Calculated results with some random noise added

monoclinic zirconium dioxide, substitutional magnesium on the zirconium site paired with substitutional carbon on the oxygen site ($\mathrm{Mg_{Zr}}$–$\mathrm{C_{O}}$)
functional: approximate HSE06
transition level above valence band (0/-2): 3.61 eV

α-aluminum oxide, substitutional calcium on the aluminum site paired with substitutional carbon on the aluminum site ($\mathrm{Ca_{Al}}$–$\mathrm{C_{Al}}$)
functional: approximate HSE06
remark: C_Al–Ca_Al(-4) has rearranged away from the named sites; the host may rearrange around C_Al–Ca_Al(-4); C_Al–Ca_Al(-4) may not be converged; the host may rearrange around C_Al(-3)
binding energy (positive if they attract) (C_Al(-3) + Ca_Al(-1) → C_Al–Ca_Al(-4)): -1.09 eV

hexagonal gallium nitride, fluorine at an interstitial site paired with substitutional calcium on the gallium site ($\mathrm{F_{i}}$–$\mathrm{Ca_{Ga}}$)
functional: approximate HSE06
remark: Ca_Ga–F_i can rearrange into a lower defect; F_i can rearrange into a lower defect
binding energy (positive if they attract) (Ca_Ga(-1) + F_i(-1) → Ca_Ga–F_i(-2)): 0.15 eV

wurtzite aluminum nitride, substitutional oxygen on the nitrogen site paired with substitutional carbon on the nitrogen site ($\mathrm{O_{N}}$–$\mathrm{C_{N}}$)
functional: approximate HSE06
transition level above valence band (+1/0): 1.03 eV

HfO2 (P21/c), Mn migration by the interstitial mechanism, monoclinic, charge +3, unpaired electrons: 4
functional: approximate r2SCAN
migration barrier (within the (1 0 0) plane): 3.14 eV

zinc-blende gallium phosphide, interstitial ruthenium ($\mathrm{Ru_{i}}$) diffusion, neutral, unpaired electrons: 2
functional: approximate r2SCAN
migration barrier (in all three dimensions): 0.35 eV

HfZrO$_4$ (HZO) (Pc, #7), substitutional strontium on the hafnium site paired with substitutional carbon on the oxygen site ($\mathrm{Sr_{Hf}}$–$\mathrm{C_{O}}$), compositionally ordered alloy
functional: approximate HSE06
remark: C_O–Sr_Hf(+4) may not be converged; the host may rearrange around C_O–Sr_Hf(+2)
transition level above valence band (+4/+2): 2.87 eV

diamond cubic silicon (Fd-3m, #227), carbon at an interstitial site paired with substitutional phosphorus ($\mathrm{C_{i}}$–$\mathrm{P_{Si}}$)
functional: approximate HSE06
binding energy (positive if they attract) (between neutral defects): 0.86 eV